Calculated results with some random noise added

We ran approximate HSE06 on the N monovacancy in the first coordination shell of substitutional In on the Ga site in wurtzite GaN and found that its binding energy (attraction positive) for In_Ga(0) + v_N(+1) → In_Ga–v_N(+1) is 0.87 eV.
When a complex of a C_Al substitution and a fluorine atom occupying an oxygen site in α-Al2O3 is calculated with approximate HSE06 (remark: C_Al–F_O(-3) has rearranged away from the named sites; C_Al–F_O can rearrange into a lower defect; the host may rearrange around C_Al(-3)), the stabilization energy of the pair in C_Al(-3) + F_O(0) → C_Al–F_O(-3) is 5.01 eV.
We ran approximate HSE06 on an aluminum atom occupying a zirconium site next to carbon substituting for oxygen in monoclinic ZrO2 (P21/c) and found that its association energy for Al_Zr(-1) + C_O(+3) → Al_Zr–C_O(+2) is 2.37 eV.
We ran approximate HSE06 on the Y vacancy next to the O monovacancy in cubic Y2O3 (Ia-3) and found that its binding energy, neutral complex from neutral partners is 6.16 eV.
When Mg occupying one Hf site immediately neighbouring a single Al atom replacing Hf in HfZrO4 (Pc) (an ordered alloy) is calculated with approximate HSE06 (remark: the host may rearrange around Al_Hf–Mg_Hf(0); the host may rearrange around Mg_Hf(0)), the binding energy (positive if they attract) (Al_Hf(0) + Mg_Hf(0) → Al_Hf–Mg_Hf(0)) is 1.41 eV.
When a vacancy on the hafnium site next to a hydrogen atom at an interstitial site in HfO2 (Pca21) is calculated with approximate HSE06 (remark: v_Hf can rearrange into a lower defect), the charge-conserving binding energy for v_Hf(-2) + H_i(+1) → v_Hf–H_i(-1) is 2.33 eV.
We ran approximate HSE06 on a boron atom occupying a germanium site next to a vacancy on the germanium site in SiGe, ordered as zinc blende (the real alloy is random) (remark: B_Ge–v_Ge(-1) can rearrange into a lower defect; v_Ge(-1) can rearrange into a lower defect) and found that its binding energy (Fermi level at mid-gap) is -0.3 eV.
When Sn on the Zn site paired with Sn replacing a Zn atom in wurtzite ZnO is calculated with approximate HSE06, the neutral-state association energy is 0.42 eV.
We ran approximate HSE06 on a complex of beryllium at a silicon site and germanium in place of one silicon atom in 4H-SiC and found that its neutral-state association energy is 0.06 eV.
We ran approximate HSE06 on a single Zn vacancy with a single P atom replacing Te as its nearest neighbour in zinc-blende ZnTe (remark: P_Te–v_Zn can rearrange into a lower defect) and found that its binding energy of the -2 complex is -0.38 eV.
We ran approximate HSE06 on Ti on the In sublattice with a single Sn atom replacing In as its nearest neighbour in cubic In2O3 and found that its equilibrium binding energy at mid-gap is -0.69 eV.
When Zr on the Si site paired with Zr replacing a Si atom in alpha-quartz SiO2 (P3221) is calculated with approximate HSE06, the pair binding energy for a Fermi level at the valence band's top is 0.55 eV.